ML estimates for known or invented materials

[ML-r2SCAN with HSE06 band edges] Ru3Al2Si3 (P-1), Dy on Ru's site (remark: further charges may be stable; 4f levels left out): (0/-) thermodynamic transition level above the valence band edge = 0.2 eV